Machine-learning estimates, not calculations

{"compound": "Na (110) on rock salt-type HfC (001)", "method": "ML-estimated r2SCAN+rVV10", "remark": "this method has passed no lab check, and failed one on pairs that react", "work of separation [J/m²]": 1.07}
{"compound": "olivine-type BeAl₂O₄ (010) covered by body-centered cubic Ta (110)", "method": "ML-estimated r2SCAN+rVV10", "remark": "this method failed a lab check: work of separation", "work of separation [J/m²]": 1.52}
{"compound": "D019 Ti₃Al (0001) covered by hexagonal Mo₂GaC (0001)", "method": "ML-estimated r2SCAN+rVV10", "work of separation [J/m²]": 4.94}
{"compound": "face-centered cubic Au (110) covered by D019 Ti₃Al (20-21)", "method": "ML-estimated r2SCAN+rVV10", "work of separation [J/m²]": 3.82}
{"compound": "orthorhombic MoP₂ (010) covered by L12-ordered CuAu₃ (111)", "method": "ML-estimated r2SCAN+rVV10", "work of separation [J/m²]": 1.76}
{"compound": "tetragonal MoSi₂ (101) covered by tetragonal CoPt (101)", "method": "ML-estimated r2SCAN+rVV10", "work of separation [J/m²]": 3.82}
{"compound": "P4/nmm BaHfN2(001) on R-3 NaBiO3(0001)", "method": "ML-estimated r2SCAN+rVV10", "work of separation [J/m²]": 1.3}
{"compound": "cubic Cs₂TeBr₆ (100) covered by hexagonal Nb₂AlC (0001)", "method": "ML-estimated r2SCAN+rVV10", "remark": "this method failed a lab check: work of separation", "work of separation [J/m²]": 0.82}
{"compound": "monoclinic Y₂Si₂O₇ (010) covered by trigonal Ti₆O (0001)", "method": "ML-estimated r2SCAN+rVV10", "remark": "this method failed a lab check: work of separation", "work of separation [J/m²]": 1.78}
{"compound": "orthorhombic Ag₂SO₄ (111) covered by trigonal Ti₂O (01-11)", "method": "ML-estimated r2SCAN+rVV10", "remark": "this method failed a lab check: work of separation", "work of separation [J/m²]": 2.18}
{"compound": "t-HfO₂ (101) covered by body-centered cubic Ta (110)", "method": "ML-estimated r2SCAN+rVV10", "remark": "this method failed a lab check: work of separation", "work of separation [J/m²]": 2.19}
{"compound": "Ibam V6Si5(010) on Pm-3m YbIn(100)", "method": "ML-estimated r2SCAN+rVV10", "work of separation [J/m²]": 2.6}